According to ML-r2SCAN+rVV10, amorphous Al45La37Ti18 oxynitride with 46% N (remark: a learned potential made the glass) has a density ρ of 4.76 g cm⁻³.

At the ML-r2SCAN+rVV10 with HSE06 band edges level, a TiSb2(110) (I4/mcm) contact on CsPbF3(100) (Pm-3m) (remark: this method failed a lab check) shows a φBn of 1.41 eV.

According to ML-r2SCAN, RbMgF3 (Pm-3m) (remark: without LO-TO splitting) has a highest-frequency Γ mode without LO–TO splitting of 382 cm^-1.

At the ML-r2SCAN+rVV10 level, YVSb2P2 (Pmmm) shows a bulk modulus K of 85 GPa.

At the ML-r2SCAN level, HgAl2Se4 (I-4) (remark: without LO-TO splitting) shows a highest-frequency Γ mode without LO–TO splitting of 381 cm^-1.

According to ML-r2SCAN, Ba3AlNi5Ge4 (P2_1/m) has a ΔEf of -0.47 eV/atom.

According to ML-r2SCAN+rVV10, C12H8N2O4S3 (Amm2) has a ΔEf of -0.13 eV/atom.

According to ML-r2SCAN+rVV10, Ti3Cu3Sb5Te3Au4 (C2/m) has a bulk modulus K of 80 GPa.

At the ML-r2SCAN level, Sr3Cu2Ge4 (C2/m) shows a shear modulus G of 37.5 GPa.

At the ML-r2SCAN+rVV10 level, glassy 71CaO·23.9Al2O3·5.2P2O5 (remark: a learned potential made the glass) shows an E_form of -3.24 eV/atom.

According to ML-r2SCAN+rVV10, a Mo(110) contact to 1L GaS has an unrelaxed separation energy per unit area of 1.44 J m-2.

At the ML-r2SCAN level, an AuCu/Ge(001) Schottky junction shows an interfacial energy per unit area (γ_int) of 0.71 J m-2.

At the ML-r2SCAN+rVV10 level, glassy (HfO2)0.89(MgO)0.11 (remark: a learned potential made the glass) shows a density ρ of 9.09 g cm⁻³.

According to ML-r2SCAN, TiSHf (P-62m) has a bulk modulus K of 157 GPa.

At the ML-r2SCAN level, Zr4Se (I-42d) shows an ωp of 1.62 eV.

At the ML-r2SCAN with HSE06's shift level, glassy (SiO2)0.83(K2O)0.064(MgO)0.106 (remark: a learned potential made the glass; this method failed a lab check) shows an estimated optical band gap Eg from the Tauc plot of 6.68 eV.

At the ML-r2SCAN+U level, a neutral vacant Mn site (VMn) in Mn3In3TiSbO12 (P1) (Mn-rich) shows a formation enthalpy of 3.58 eV.

According to ML-r2SCAN+rVV10 with HSE06 band edges, a LaMg2(111) (Fd-3m) contact on Rb2PtCl6(111) (Fm-3m) (remark: this method failed a lab check) has a φBn of 0.39 eV.

At the ML-r2SCAN level, glassy 53.8Ta2O5·29.2ZrO2·16.9HfO2 (remark: a learned potential made the glass) shows a DC dielectric constant of 19.5.

At the ML-r2SCAN level, Li3Ni4Cu (Pmna) shows a ΔEf of 0.06 eV/atom.

At the ML-r2SCAN+rVV10 level, YSb(100) (Fm-3m) on ZrSiS(001) (P4/nmm) (remark: this method failed a lab check) shows an interfacial work of separation of 0.60 J m-2.

At the ML-r2SCAN+rVV10 level, amorphous Hf34Ti29Y22La15 oxide (remark: a learned potential made the glass) shows an E_form of -3.69 eV/atom.

According to ML-r2SCAN+rVV10, YSnH2Pb5Cl15 (P3_1) has a mh* of 4.5 m0.

At the ML-r2SCAN with hybrid band edges level, a-Nb0.7Si0.3O1.71N0.43/1L WS2 (remark: a learned potential made the glass; this method failed a lab check) shows a conduction band offset (Nb0.7Si0.3O1.71N0.43 relative to WS2) of 0.04 eV.